Q: What does ML-r2SCAN+rVV10 give for C2/c PrNbO4(010) on P42/mnm ZnF2(100), fit 3?
A: The shortest distance across is 2.00 Å.

Q: What does ML-r2SCAN+rVV10 give for the PbS(111)/FeS2(100) interface?
A: The shortest distance across is 2.97 Å.

Task: estimate the ML-r2SCAN+rVV10 result for the MgO(100)/rhombohedral Al2O3(01-12) interface.
Answer: shortest distance across 1.91 Å

Task: estimate the ML-r2SCAN+rVV10 result for the NiMnSb(111)/RbTbSe2(0001) interface.
Answer: shortest distance across 3.58 Å

Task: estimate the ML-r2SCAN+rVV10 result for the LiBr(100)/CaSe(100) interface.
Answer: shortest distance across 2.64 Å

Q: What does ML-r2SCAN+rVV10 give for the ZrSiO4(110)/Gd2O3(110) interface?
A: The shortest distance across is 1.97 Å.

Task: estimate the ML-r2SCAN+rVV10 result for the Ni(100)/InF3(0001) interface, coincidence cell 2.
Answer: shortest distance across 1.96 Å

Q: What does ML-r2SCAN+rVV10 give for the cubic CdS(110)/CuGaSe2(110) interface?
A: The shortest distance across is 2.27 Å.

Q: What does ML-r2SCAN+rVV10 give for the SiO2(001) (P43212)/AlGa3N4(010) [wurtzite (11-20)] interface?
A: The shortest distance across is 1.70 Å.

Q: What does ML-r2SCAN+rVV10 give for the ZnV2O6(001)/MgS(100) interface, coincidence cell 2?
A: The shortest distance across is 2.06 Å.

Task: estimate the ML-r2SCAN+rVV10 result for the Mg3Sb2(0001)/CdGeAs2(100) interface.
Answer: shortest distance across 2.57 Å

Task: estimate the ML-r2SCAN+rVV10 result for the Ba3P2O8(0001)/AgInO2(01-12) interface.
Answer: shortest distance across 2.42 Å

Q: What does ML-r2SCAN+rVV10 give for the hexagonal NbN(10-10)/TaC(100) interface?
A: The shortest distance across is 2.06 Å.

Q: What does ML-r2SCAN+rVV10 give for the CoGe(001)/Hg2GeSe4(001) interface?
A: The shortest distance across is 2.27 Å.

Q: What does ML-r2SCAN+rVV10 give for the ZrS3(001)/La2Hf2O7(110) interface?
A: The shortest distance across is 3.02 Å.

Q: What does ML-r2SCAN+rVV10 give for Pm-3m RbGeI3(100) on P-3m1 SeMg2Bi2(0001)?
A: The shortest distance across is 2.86 Å.